crystalline Ta3NiN4 on amorphous ZrO2 with 4.5 O/nm² between them was studied in ML-r²SCAN (remark: a learned potential made the glass; this method failed a lab check), where its effective work function equals 4.5 eV.